| Compound | Space group | System | Theory | Remark | Result |
|---|---|---|---|---|---|
| Rb$_2$PbO$_6$H$_6$ | R$\bar{3}$, No. 148 | - | ML-r²SCAN | - | electron polaron mass 0.97 m_e |
| Zn$_8$RuSc$_3$ | P3m1, No. 156 | - | ML-r²SCAN | - | interband ε2 (1.25 eV) 32.1 |
| Al$_2$Sc$_4$Sr | Immm, No. 71 | - | ML-r²SCAN | - | permittivity at 633 nm (ε1) -2.2 |
| Cu3AgSnSb2Au4 | C2/m | - | ML-r²SCAN | - | resistivity times mean free path along best axis 12.1 ×10⁻¹⁶ Ω m² |
| K3U4O12 | C2/c | - | ML-r2SCAN+U | - | vibrational free energy (1000 K) -306 meV/atom |
| SnSr$_4$Se$_5$ | I4, No. 79 | absolute temperature 300 K | ML-r2SCAN+rVV10 | - | heat capacity weighted anharmonic linewidth percent of frequency 2.24 |
| Pd$_3$V | I4$_1$/a, No. 88 | - | ML-r²SCAN | - | lead of parallel spins over the best other order -72 meV per magnetic atom |
| SnCdKRb | Amm2, No. 38 | vacant Cd site | ML-r2SCAN+rVV10 with HSE06 band edges | further charges may be stable | transition level below conduction band (0/-1) 0.29 eV |
| Y$_3$CBi | Cmcm, No. 63 | - | ML-r²SCAN | - | states at Fermi level with spin-orbit coupling 0.540 per eV per atom |
| IrMn$_2$Ca$_2$ | C2/c, No. 15 | - | ML-r²SCAN | - | elastic constant (C11) 94 GPa |
| aluminum oxychloride | P6$_3$/mcm, No. 193 | - | ML-r²SCAN | - | hole polaron binding 282 meV |
| C$_{14}$H$_{14}$BrPO$_4$ | P2$_1$, No. 4 | - | ML-r2SCAN + spin-orbit coupling | - | conduction spin splitting 0.0 meV |